Properties predicted by machine learning for possibly hypothetical materials (not simulated directly)

Calculations on Ga vacancy in Ba2ScGaO5 [Imma] with ML-r2SCAN with HSE06 band edges (remark: further charges may be stable) yield a (+1/0) CTL above the VBM of 0.83 eV.
Calculations on TiGa3/Ga2AsSb(001) with ML-DFT-r2SCAN yield an interfacial energy of 1.01 J/m2.
With ML-HSE06 + SOC, we obtain for Al0.625Ga0.375As0.875Sb0.125/In0.25Ga0.75As0.9375Sb0.0625 on AlAs0.375Sb0.625(001) (remark: this method failed a lab check) a VBM of the first layer relative to the second layer of -0.21 eV.
With ML-DFT-r2SCAN, we obtain for largely disordered AgRe on amorphous ZrO2 (remark: a learned potential made the glass; this method failed a lab check) an effective work function of 4.01 eV.
With ML-DFT-r2SCAN, we obtain for Ag3V on amorphous HfO2 (remark: a learned potential made the glass) an unrelaxed interfacial separation energy per unit area of 0.90 J/m2.
With ML-r2SCAN+rVV10, we obtain for In7BSb8 [F-43m] (at 300 K) a κ_L (isotopically pure) of 8.2 W m-1 K-1.
With ML-DFT-r2SCAN, we obtain for LiAgCdSnSe4 [I-4] (temperature: 300) a direction-averaged phonon thermal conductivity of the isotopically pure crystal at 300 K from the Boltzmann transport equation with r2SCAN of 1.41 W m-1 K-1.
Calculations on Zr3W4C3(001) surface [P4/nmm] with ML-RPBE yield a DFT-RPBE adsorption energy E_ads of H of 0.16 eV.
Calculations on a gadolinium vacancy defect (VGd) in Gd3GaO6 [Cmc21] with ML-r2SCAN with HSE06 band edges (remark: further charges may be stable) yield a (0/-1) CTL above the VBM of 1.37 eV.
With ML-DFT-HSE06, we obtain for ordered Al2CSe0.5S0.5 [Pc] an estimated band gap of 3.14 eV.
With ML-DFT-HSE06, we obtain for Tl2RuO4 [C2/m] an estimated band gap of 0.25 eV.
With ML-DFT-r2SCAN, we obtain for amorphous Co0.87Mo0.08B0.05 (remark: a learned potential made the glass) a ρ of 8.96 g/cm^3.